Estimated by a model fitted to DFT

When Imm2 Cu2SnTe3(010) on R32 Ni3Se2(10-11) is calculated with estimated r2SCAN+rVV10, the work of separation is 0.48 J/m².
When Ti(0001) on FeAs2(001) is calculated with estimated r2SCAN+rVV10 (remark: this method failed a lab check: work of separation), the work of separation is 4.64 J/m².
We ran estimated r2SCAN+rVV10 on Cu(100) on Tb2O2Te(103) (remark: this method failed a lab check: work of separation) and found that its work of separation is 1.46 J/m².
When Ir3Ge7(100) on MgPd(100) is calculated with estimated r2SCAN+rVV10, the work of separation is 2.82 J/m².
When SrSn2As2(0001) on PtSn(10-10) is calculated with estimated r2SCAN+rVV10, the work of separation is 0.77 J/m².
When Pnma Pt2Ge3(100) on Pm-3m KHgF3(110) is calculated with estimated r2SCAN+rVV10 (remark: this method failed a lab check: work of separation), the work of separation is 2.02 J/m².
We ran estimated r2SCAN+rVV10 on In(101) bonded to MgTiO3(10−14) (remark: this method failed a lab check: a work of adhesion's change between two substrates) and found that its work of separation is 0.47 J/m².
When Sc5Ge3(10-10) on ZrGe2(010) is calculated with estimated r2SCAN+rVV10, the work of separation is 3.15 J/m².
When Co2Si(100) on Nb3B4(001) is calculated with estimated r2SCAN+rVV10, the work of separation is 5.86 J/m².
We ran estimated r2SCAN+rVV10 on Mo2N(001) on Co2Al9(001) and found that its work of separation is 3.46 J/m².
We ran estimated r2SCAN+rVV10 on Cmcm NbB(010) on Fm-3m KF(100) (remark: this method failed a lab check: work of separation) and found that its work of separation is 0.35 J/m².
When P63/mmc WB2(0001) on Pm-3m YPt3(111) is calculated with estimated r2SCAN+rVV10, the work of separation is 5.15 J/m².